A fitted model's guesses for known or invented materials:

* non-crystalline germanium-silicon-selenium-sulfur (7 at.% Ge, 26 at.% Si, 63 at.% Se and 4 at.% S): ML-r²SCAN+rVV10 (remark: a learned potential made the glass) average CN 2.6
* non-crystalline copper-oxygen (93 at.% Cu and 7 at.% O, ρ = 2.376 g/cm³): ML-r²SCAN+rVV10 (remark: a learned potential made the glass; the potential biases the coordination) average CN 8.2
* amorphous tantalum-cobalt-sodium-boron (58 at.% Ta, 18 at.% Co, 8 at.% Na and 16 at.% B): ML-r²SCAN (remark: a learned potential made the glass) average CN 11.7
* non-crystalline antimony-selenium-sulfur (34 at.% Sb, 58 at.% Se and 8 at.% S): ML-r²SCAN+rVV10 (remark: a learned potential made the glass) average CN 2.5
* amorphous B62Si38 at 2.172 g/cm³: ML-r²SCAN+rVV10 (remark: a learned potential made the glass; the potential biases the coordination) average CN 5.0
* amorphous In9Te91: ML-r²SCAN+rVV10 (remark: a learned potential made the glass) average CN 2.6
* amorphous bismuth-magnesium-antimony (76 at.% Bi, 11 at.% Mg and 13 at.% Sb): ML-r²SCAN+rVV10 (remark: a learned potential made the glass) average CN 5.1
* amorphous Ta53B19Ti28: ML-r²SCAN (remark: a learned potential made the glass) average CN 12.1
* non-crystalline iron-silicon-boron (47 at.% Fe, 9 at.% Si and 44 at.% B): ML-r²SCAN (remark: a learned potential made the glass) average CN 10.9
* amorphous Ge23Ag11Se46Ta20: ML-r²SCAN+rVV10 (remark: a learned potential made the glass) average CN 4.9
* amorphous iron-hafnium-gallium (66 at.% Fe, 21 at.% Hf and 13 at.% Ga): ML-r²SCAN (remark: a learned potential made the glass) average CN 12.4
* non-crystalline gallium-tellurium (6 at.% Ga and 94 at.% Te): ML-r²SCAN+rVV10 (remark: a learned potential made the glass) average CN 2.4